Estimated by a model fitted to DFT

Compound & Space group & System & Method & Remark & Result \\
\hline
quartz (SiO$_2$) & P3$_2$21 & S–F defect pair (S$_{O}$–F$_{i}$) & surrogate HSE06 & - & E$_{bind}$ for neutral defects (positive if bound) 1.96 eV \\
wurtzite ZnO & P6$_3$mc & Co–Zn defect pair (Co$_{i}$–Zn$_{i}$) & ML-HSE06 & - & E$_{bind}$ for Fermi level at the conduction band minimum (positive if bound) -0.32 eV \\
wurtzite BeO & P63mc & Hf on Be's site next to a vacancy of O & ML-HSE06 & - & E$_{bind}$ for neutral defects (positive if bound) 4 eV \\
tetragonal SrTiO$_3$ & - & As–Fe defect pair (As$_{O}$–Fe$_{i}$) & ML-predicted HSE06 & - & E$_{bind}$ for neutral defects (positive if bound) 1.63 eV \\
CdTe & F-43m & Cu migration by the interstitial mechanism, zinc-blende, charge 0 & ML-predicted HSE06 & - & migration barrier 0.38 eV \\
3C-SiC & F$\bar{4}$3m & interstitial He (He$_{i}$) diffusion, q=+2 & estimated r2SCAN & - & migration barrier 2.07 eV \\
beta-Si$_3$N$_4$ & - & N–Sn defect pair (NSi–SnSi) & surrogate HSE06 & - & E$_{bind}$ for N$_{Si}^{3-}$ + Sn$_{Si}^{2-}$ ⇌ (N$_{Si}$-Sn$_{Si}$)$^{5-}$ (positive if bound) -0.56 eV \\
Si$_2$N$_2$O & Cmc2$_1$ & Sc–vacancy defect pair (ScSi–VSi) & estimated HSE06 & - & E$_{bind}$ for Sc$_{Si}^{-}$ + V$_{Si}^{4-}$ ⇌ (Sc$_{Si}$-V$_{Si}$)$^{5-}$ (positive if bound) -1.44 eV \\
CuAu-I ordered InGaAs2 & P-4m2 & Fe on In's site next to La on In's site, an ordered alloy & ML-predicted HSE06 & - & E$_{bind}$ for Fe$_{In}^{-}$ + La$_{In}^{0}$ ⇌ (Fe$_{In}$-La$_{In}$)$^{-}$ (positive if bound) 0.1 eV \\
monoclinic Ga$_2$O$_3$ & - & Nb–Cl defect pair (Nb$_{Ga}$–Cl$_{i}$) & surrogate HSE06 & - & E$_{bind}$ for Nb$_{Ga}^{0}$ + Cl$_{i}^{0}$ ⇌ (Nb$_{Ga}$-Cl$_{i}$)$^{0}$ (positive if bound) 0.81 eV \\
cubic Y2O3 & Ia-3 & Mo on Y's site next to Se on O's site & surrogate HSE06 & shallow levels aren't counted & transition level (3+/5+) above E$_v$ 0.48 eV \\
zincblende ZnTe & F$\bar{4}$3m & interstitial Ru (Ru$_{i}$) diffusion, q=+2 & ML-estimated HSE06 & - & migration barrier 1.11 eV \\
α-Al$_2$O$_3$ & - & C–Ta defect pair (CO–TaAl) & ML-HSE06 & shallow levels aren't counted & transition level (4-/2-) above E$_v$ 8.1 eV \\
MgO & Fm$\bar{3}$m & Cd–C defect pair (Cd$_{Mg}$–C$_{i}$) & estimated HSE06 & shallow levels aren't counted & double acceptor level (2-/-) above E$_v$ 5.3 eV \\
bixbyite In$_2$O$_3$ & - & Ag–Si defect pair (AgIn–SiIn) & ML-predicted HSE06 & - & E$_{bind}$ for Ag$_{In}^{0}$ + Si$_{In}^{+}$ ⇌ (Ag$_{In}$-Si$_{In}$)$^{+}$ (positive if bound) 0.75 eV \\
ordered Hf$_{0.5}$Zr$_{0.5}$O$_2$ & Pc & Y–Zr defect pair (Y$_{Zr}$–Zr$_{i}$), alloy in an ordered configuration & ML-predicted HSE06 & - & E$_{bind}$ for Y$_{Zr}^{-}$ + Zr$_{i}^{2-}$ ⇌ (Y$_{Zr}$-Zr$_{i}$)$^{3-}$ (positive if bound) 0.01 eV \\
monoclinic HfO2 & P21/c & Be on Hf's site next to Mg on Hf's site & surrogate HSE06 & shallow levels aren't counted & transition level (4-/2-) above E$_v$ 2.2 eV \\
zincblende GaP & F$\bar{4}$3m & Nb–Y defect pair (NbGa–YGa) & ML-estimated HSE06 & - & E$_{bind}$ for Nb$_{Ga}^{2+}$ + Y$_{Ga}^{0}$ ⇌ (Nb$_{Ga}$-Y$_{Ga}$)$^{2+}$ (positive if bound) 0.13 eV \\
rutile GeO2 & P42/mnm & Na on Ge's site next to Sb on Ge's site & ML-predicted HSE06 & shallow levels aren't counted & double acceptor level (2-/-) above E$_v$ 1.43 eV \\
diamond cubic Si & - & Te–Mn defect pair (Te$_{Si}$–Mn$_{i}$) & ML-predicted HSE06 & - & E$_{bind}$ for Fermi level at the conduction band minimum (positive if bound) 0.8 eV \\
diamond-cubic Ge & Fd-3m & P on Ge's site next to interstitial Li & surrogate HSE06 & shallow levels aren't counted & transition level (0/2+) above E$_v$ 0.55 eV \\
NiSi2 & Fm-3m & Pd migration by the vacancy mechanism, fluorite-type, on Si's site, paired with a vacancy of Si & surrogate r2SCAN & - & migration barrier 1.93 eV \\
2H-WS$_2$ & P6$_3$/mmc & Cl–Zr defect pair (ClS–ZrW) & surrogate HSE06 & shallow levels aren't counted & acceptor level (-/0) above E$_v$ 0.08 eV \\
rhombohedral LaAlO$_3$ & R$\bar{3}$c & Mo–N defect pair (MoAl–NO) & ML-predicted HSE06 & shallow levels aren't counted & transition level (4+/6+) above E$_v$ 0.73 eV \\